ML-r2SCAN shifted to the HSE06 gap predicts that SrMgSc4O8 (space group R3m, rhombohedral) has a c-axis refractive index at 589 nm of 1.92.
ML-r2SCAN+rVV10 shifted to the HSE06 gap predicts that RbAgFe2Cl8 (space group Pbcn, orthorhombic) has a c-axis refractive index at 589 nm of 1.97.
ML-r2SCAN shifted to the HSE06 gap gives BaAl4S7 (space group Pmn21, orthorhombic) a c-axis refractive index at 589 nm of 2.23.
ML-r2SCAN shifted to the HSE06 gap predicts that Rb2Pb2Ti2O7 (space group P-3m1, trigonal) has a c-axis refractive index at 589 nm of 1.93.
ML-r2SCAN shifted to the HSE06 gap predicts that Mg2(SO3)F2 (space group Pnma) has a c-axis refractive index at 589 nm of 1.58.
ML-r2SCAN shifted to the HSE06 gap gives Ba2Ca3AlH13 (space group Immm, orthorhombic) a c-axis refractive index at 589 nm of 2.04.
ML-r2SCAN+U shifted to the HSE06 gap predicts that CaTi2O4 (space group Pnma, orthorhombic) has a c-axis refractive index at 589 nm of 2.35.
ML-r2SCAN shifted to the HSE06 gap predicts that RbBaSiO3(OH) (space group P21) has a c-axis refractive index at 589 nm of 1.66.
ML-r2SCAN+U+rVV10 shifted to the HSE06 gap predicts that Na3Co3Ag3Br4Cl8 (space group C2/c, monoclinic) has a c-axis refractive index at 589 nm of 1.86.
ML-r2SCAN shifted to the HSE06 gap gives Fr2CaMgNi2H8 (space group P4/mbm, tetragonal) a c-axis refractive index at 589 nm of 2.65.
ML-r2SCAN+U+rVV10 shifted to the HSE06 gap predicts that TlAgCoBr4 (space group I-4, tetragonal) has a c-axis refractive index at 589 nm of 2.01.
ML-r2SCAN+rVV10 shifted to the HSE06 gap predicts that K6Li6ZnAs6W2 (space group P-1, triclinic) has a c-axis refractive index at 589 nm of 3.11.